Estimates only: a machine-learned model predicted what each named method would give, and no value below is a calculation or measurement. Some random noise has been added.

For a system consisting of a vacancy with one B and two As on neighbouring lattice sites in Si-I, the ML-predicted HSE06 vacancy-dopant cluster binding energy (amount by which the neutral cluster lies below all its isolated neutral parts) is 3.91 eV.
Within ML-predicted HSE06, the binding energy E$_b$ (isolated defects minus complex) for neutral defects for the Mn–Se complex (Mn$_{\mathrm{Ge}}$–Se$_{\mathrm{Ge}}$) in zinc blende SiGe (chemically ordered alloy) comes to 1.2 eV.
Property: binding energy of the complex (> 0 is attractive) for neutral pair from neutral constituents; system: the F<sub>Ge</sub>–Li<sub>i</sub> center in zinc blende SiGe (chemically ordered alloy); ML-predicted HSE06 value: 1.52 eV.
This section concerns a complex of substitutional Mg and substitutional Ta in Si, whose pair binding energy (neutral defects, energy cost of separating the pair) in ML-predicted HSE06 is about 2.9 eV.
This section concerns a cluster of four Bi substituted next to a vacancy in diamond cubic Si after capturing a single Mo interstitial, whose trapping energy (energy released when the neutral cluster binds one more neutral interstitial) in ML-predicted HSE06 is 0.3 eV.
Here the pair binding energy (positive means attraction) for neutral pair from neutral constituents for the Co-Ge pair (Co_i–Ge_Si) in diamond cubic elemental silicon is given by ML-predicted HSE06 as about -0.1 eV.
Checked the ML-predicted HSE06 binding energy (positive if they attract) (between neutral defects) for Co on Ge's site next to interstitial H in zinc-blende SiGe (F-43m, an ordered alloy) and got 2.34 eV.
Here the trapping energy (energy released when the neutral cluster binds one more neutral interstitial) for a vacant site bordered by four Mg in substitutional positions in diamond-cubic Ge (Fd-3m) with interstitial Cu attached is given by ML-predicted HSE06 as about 1.82 eV.
Applied to the vacancy-dopant cluster Te3V in diamond cubic Si (remark: all defects neutral), ML-predicted HSE06 gives the overall binding energy as 8.6 eV.
Based on ML-predicted HSE06, the E$_{bind}$ (isolated defects minus complex) for neutral defects for the $\mathrm{Mn_{i}}$–$\mathrm{Sc_{i}}$ complex in zinc-blende Si$_{0.5}$Ge$_{0.5}$ (an ordered alloy) is estimated at 0.90 eV.
ML-predicted HSE06 predicts the binding energy (positive if they attract) (between neutral defects) for an Ag–Zr defect pair (Ag_{i}–Zr_{i}) in zinc-blende Si0.5Ge0.5 (F-43m, ordered mixed crystal) to be 1.0 eV.
Within ML-predicted HSE06, the binding energy (positive if they attract) (between neutral defects) for Ag on Si's site next to H on Si's site in zinc-blende SiGe (F-43m, an ordered alloy) comes to about 1.1 eV.
